Estimates, from a fitted model

Columns: ML-estimated Debye temperature [K]; ML-estimated coefficient of linear thermal expansion [10⁻⁶/K]; ML-estimated bulk modulus [gigapascals]
Bi2Eu: 140 17.6 42.9
Cl3LaO12: 290 27.7 38.2
Cr2Se12Sr3Te3: 192 16.5 34.2
As0.03P0.97 (Cmce): 300 8.5 26.7
Ti(CrO4)2: 384 12.0 44.0
Co3O12Ru4Yb: 470 8.0 218
Al4Na: 369 22.5 51
Bi2Co2K: 153 23.8 32.5
Fe2GeN: 412 14.6 161
Ca2.76Ba0.24Al2Si3O12 (Ia-3d): 785 7.0 164
Ti2.2Ni2Sn0.8: 379 11.2 159
Al3Cl3Mn2O15Se4: 336 13.7 40.2
Pr0.98Sb0.81Te1.1374S0.0726: 220 14.8 61
Pd0.92Rh0.08 (Fm-3m): 280 11.8 194
HfN3TaV: 516 7.2 284
As7Cu3: 290 11.7 78
As2BaMg2: 318 13.3 44.8
AsCrTe3 (R-3): 193 13.0 33.7
Mg3Pd2Tl4: 182 21.8 62
Co3Te2: 238 15.3 62
BrC3NO13P3Y: 329 13.8 31.9
LiNbTl2S4 (P21/c): 159 23.4 23.6
AgSbO2: 208 13.8 41.8
Au2Ge2Tb: 212 15.2 105